Rough figures, taken from calculations and perturbed at random.

The approximate r2SCAN+rVV10 with HSE06 band edges functional places the valence band offset of YF3 with respect to ZrO2 for orthorhombic YF3(010)/tetragonal ZrO2(100) at about -1.86 eV.
Applied to tetragonal SnO2(100)/wurtz-stannite Cu2MgSiS4(110), approximate r2SCAN+rVV10 with HSE06 band edges gives the valence band offset of SnO2 with respect to Cu2MgSiS4 as -2.93 eV.
The approximate r2SCAN+rVV10 with HSE06 band edges data give the valence band offset of SrSi6N8 with respect to TeO2 for Imm2 SrSi6N8(100) on P41212 TeO2(101) as 1.29 eV.
With the approximate r2SCAN+rVV10 with HSE06 band edges functional, the valence band offset of RuAl2 with respect to MnTiO3 for TiSi2-type RuAl2(111)/rhombohedral MnTiO3(0001) works out to about 2.62 eV.
The predicted valence band offset of C with respect to MgO for cubic C(111)/rock-salt MgO(100), using approximate r2SCAN+rVV10 with HSE06 band edges, is about 1.9 eV.
The short answer is that the approximate r2SCAN+rVV10 with HSE06 band edges valence band offset of Ba2SnO4 with respect to NdOCl for tetragonal Ba2SnO4(001)/PbFCl-type NdOCl(001) (remark: 4f levels left out) is 3.2 eV.
For Fm-3m SrF2(110) on Fd-3m Ca2Nb2O7(110), we find the approximate r2SCAN+rVV10 with HSE06 band edges valence band offset of SrF2 with respect to Ca2Nb2O7 to be -3.57 eV.
Result for Pnnm FeSe2(101) on Fd-3m Ge(110), approximate r2SCAN+rVV10 with HSE06 band edges level, valence band offset of FeSe2 with respect to Ge: -0.16 eV.
Approximate r2SCAN+rVV10 with HSE06 band edges valence band offset of YOF with respect to ScAl3N4 for rhombohedral YOF(0001)/monoclinic ScAl3N4(010) [wurtzite (11-20)]: -2.7 eV.
For the valence band offset of SrHCl with respect to Si3Ge for P4/nmm SrHCl(001) on P-4m2 Si3Ge(210) [diamond structure (310)], the approximate r2SCAN+rVV10 with HSE06 band edges value is -2.44 eV.
For Pbam PbZrO3(001) on P4/nmm BaHfN2(001), we find the approximate r2SCAN+rVV10 with HSE06 band edges valence band offset of PbZrO3 with respect to BaHfN2 to be -0.84 eV.
The entry for perovskite GdGaO3(001)/cubic PrN(100) (remark: 4f levels left out) records the approximate r2SCAN+rVV10 with HSE06 band edges valence band offset of GdGaO3 with respect to PrN as about -3.4 eV.
Method: approximate r2SCAN+rVV10 with HSE06 band edges; property: valence band offset of LaVO4 with respect to CdGeAs2; structure: monazite-type LaVO4(010)/tetragonal CdGeAs2(110); value: -4.4 eV.
The valence band offset of HfZrO4 with respect to AlGaN2 obtained with approximate r2SCAN+rVV10 with HSE06 band edges for P21 HfZrO4(10-2) [ferroelectric hafnia (210)] on Pmc21 AlGaN2(100) [wurtzite (11-20)] is about -1.31 eV.
Next is C2/c Y2SiO5(10-1) on F-43m YNiBi(100), where approximate r2SCAN+rVV10 with HSE06 band edges puts the valence band offset of Y2SiO5 with respect to YNiBi at about -5.44 eV.
